Task: estimate the ML-DFT-r2SCAN result for TmSb$_{2}$ [I4$_{1}$/amd].
Answer: reflectivity for light of wavelength 450 nm 50.1 %

Task: estimate the ML-DFT-r2SCAN result for La2Mg5Zr2Zn6Co2 [P-1].
Answer: CIELAB lightness L* 81.4